ML-DFT (r2SCAN) predicts that Cr2Si2O7 (C2/m) (remark: without LO-TO splitting) has a maximum zone-center phonon frequency (no LO-TO splitting) of 1147 cm^-1.
ML-DFT (r2SCAN) predicts that the Y4Mg(114) surface (I4/mmm, no. 139) has a WF of 3.3 eV.
ML-r2SCAN with HSE06 band edges gives a Sb-site vacancy (V(Sb)) in BeSnSbP (I212121, no. 24) (remark: further charges may be stable) a transition level ε(0/−1) measured from the VBM of 0.3 eV.
ML-r2SCAN+rVV10 gives PbMgCaO4 (P21/m, no. 11) a me* of 0.4 m0.
ML-DFT (r2SCAN) gives amorphous Hf0.55Ga0.45O1.78 (remark: a learned potential made the glass) a total dielectric constant (electronic + ionic) of 16.
ML-DFT (r2SCAN) gives TbSi3Rh2 (R3) an electrical resistivity at 300 K of 60 μΩ cm.
ML-DFT (r2SCAN) predicts that the Y3Au(031) surface (Pnma, no. 62) has a WF of 3.3 eV.
ML-r2SCAN and r2SCAN+rVV10 gives NbSbF10 (P-1, no. 2) a low-frequency dielectric constant of 5.0.
ML-r2SCAN+rVV10 predicts that RbKAuSb (Pmmn, no. 59) (calculated at 300 K) has a lattice contribution to thermal conductivity in the isotopically pure limit of 0.6 W m⁻¹ K⁻¹.
ML-r2SCAN with HSE06 band edges gives NbB on InGaP2(001) (remark: this method failed a lab check) an n-type barrier height of 0.8 eV.
ML-DFT (r2SCAN) predicts that the CaPt2Ta2(10-13) surface (P-3m1, no. 164) has a surface energy γ of 1.5 J/m^2.
ML-r2SCAN+rVV10 predicts that amorphous lanthanum zinc oxynitride (La0.59Zn0.41O0.518N0.518) (remark: a learned potential made the glass) has a Young's modulus of elasticity of 74 GPa.
ML-DFT (PBEsol) predicts that Hf6C5 (C2/m, no. 12) has a bulk modulus K of 213 GPa.
ML-DFT (r2SCAN) predicts that Hf3Al2N6 (I-42d) has an estimated energy gap of 1.6 eV.
ML-r2SCAN+rVV10 predicts that hafnium diantimonide (Cmcm, no. 63) has a formation energy per atom of -0.4 eV/atom.
ML-DFT (r2SCAN) predicts that PdHfTiSe4 (Cm, no. 8) has an estimated energy gap of 0.0 eV.
ML-DFT (r2SCAN) predicts that RbK7Ta8O24 (Pm-3m, no. 221) has a bulk modulus K of 203 GPa.
ML-DFT (r2SCAN) predicts that Au in Ni at 750 K has a GB segregation free energy of -0.6 eV.
ML-DFT (r2SCAN) gives AgPd(IO3)3 (P-1, no. 2) a modulus of rigidity (G) of 16 GPa.
ML-r2SCAN+U gives Cs2W2O7 (P21212) a me* of 2.2 m0.
ML-hybrid DFT (HSE06) predicts that La2MgGeO6 (P21/c, no. 14) (remark: without LO-TO splitting) has a maximum zone-center phonon frequency (no LO-TO splitting) of 714 cm^-1.
ML-DFT (r2SCAN) predicts that a neutral Cr-site vacancy (V(Cr)) in Al2CrCoAg (Cmcm, no. 63) (Cr-rich) has an energy of formation of 0.9 eV.
ML-DFT (r2SCAN) gives Ag16Cu8SbP7S32 (I-4, no. 82) an average lattice thermal conductivity κL at room temperature without isotope scattering (Boltzmann transport equation, r2SCAN) of 0.3 W m⁻¹ K⁻¹.
ML-DFT (r2SCAN) predicts that the indium oxyfluoride(100) surface (P21/c, no. 14) (from the bulk band edges) has an ionization potential of 8.2 eV.
ML-DFT (r2SCAN) gives the 4H-SiC(0001)/WN interface a γ_int of -0.7 J/m^2.
ML-r2SCAN and HSE06 predicts that YAl4N5 (P63mc, no. 186) has an ε_inf of 4.7.
ML-PBEsol + spin-orbit coupling gives InPt2N4 (R-3m, no. 166) an electrical resistivity at 300 K of 50 μΩ cm.
ML-GW (G0W0 from r2SCAN) gives Sr2Mg6ZnCd3O12 (P1, no. 1) an estimated energy gap of 3.9 eV.
ML-r2SCAN+rVV10 predicts that trigonal Te(10-10) on top of Y2Se3(111) [Fddd] (remark: this method failed a lab check) has a work of separation W_sep of 0.3 J/m^2.
ML-r2SCAN+rVV10 predicts that Pb4GeSe5 (P-43m, no. 215) has a bulk modulus K of 44 GPa.
ML-r2SCAN+rVV10 predicts that the (10-14) surface of HfTiN2 (R-3m) has a surface energy γ of 1.8 J/m^2.
ML-r2SCAN+rVV10 gives monolayer ZrS2 on Tl(10-10) an unrelaxed separation energy per unit area of 0.6 J/m^2.